Rough figures, taken from calculations and perturbed at random

zinc-blende SiGe, C-on-Si substitution and P substituting for Ge on neighbouring sites, an ordered alloy by approximate HSE06 (remark: C_Si–P_Ge(0) can rearrange into a lower defect; C_Si–P_Ge(-1) can rearrange into a lower defect) => energy of the 0/-1 transition above the valence band top 1.07 eV